Throughout this document, values are a machine-learned model's estimates of what the named functional would produce, not calculations or measurements. Some random noise has been added.

The surrogate r2SCAN meta-GGA result for the segregation energy (best interface site versus semiconductor bulk, negative values favour pile-up) of niobium at an interstitial site at the buried interface of MoN (rock salt)-covered Si(001) (remark: an idealized interface) is -2.0 eV.
Note on a single chlorine interstitial sitting between the MoSi2 (MoSi2 type) film and the Ge(001) surface (remark: an idealized interface): best-site segregation energy (interface minus semiconductor interior) with surrogate r2SCAN meta-GGA is about -2.58 eV.
For interstitial O next to interstitial vanadium in diamond cubic Si (Fd-3m), the binding energy (positive if they attract) (between neutral defects) expected from surrogate HSE06 hybrid DFT is 0.3 eV.
In the surrogate HSE06 hybrid DFT description of interstitial B next to interstitial Ru in alpha-SnO (P4/nmm), the binding energy (positive if they attract) (between neutral defects) is 1.6 eV.
For the Li_Ga–Mnᵢ pair in gallium nitride, surrogate HSE06 hybrid DFT gives the pair binding energy (positive = bound) for neutral defects as about 5.8 eV.
Question: For an interface holding fluorine at an areal density of 9.8 nm^-2 between Sc(0001) and TaN-terminated Ta2N(11-21) (ε-Fe2N structure) (remark: not checked against measurements), what is the relaxed work of adhesion in surrogate r2SCAN meta-GGA? Answer: 1.6 J/m^2.
Note that the surrogate r2SCAN+rVV10 interfacial work of separation for Co(0001) on In2O3(11-20) (corundum structure) with an amount of sulfur equivalent to 0.43 ML trapped beneath the film (remark: this method failed a lab check: a work of adhesion's change between two substrates) is 0.4 J/m^2.
Method: surrogate HSE06 hybrid DFT; property: binding energy (positive if they attract) (between neutral defects); structure: the iron-aluminum pair (Fe_Ge–Al_Ge) in zinc-blende SiGe (chemically ordered alloy); value: 0.3 eV.
Here the pair binding energy for neutral pair from neutral constituents (energy cost of separating the pair) for B on Sn's site next to Cr on Sn's site in alpha-SnO (P4/nmm) is given by surrogate HSE06 hybrid DFT as about -0.87 eV.
Note on the Ba(Ge)–P(Si) pair in zinc blende Si₀.₅Ge₀.₅ (alloy with ordered site occupancy): binding energy (positive if they attract) (between neutral defects) with surrogate HSE06 hybrid DFT is about 1.91 eV.
Going by surrogate r2SCAN+rVV10, the separation energy per unit area (after relaxation, impurity kept on the side that minimizes the energy) for In(101) bonded to Ti5Si3(10-10) (Mn5Si3 structure) with nitrogen at an areal density of 9.7 nm^-2 in between (remark: this method has passed no lab check, and failed one on pairs that react) should be about 0.86 J/m^2.
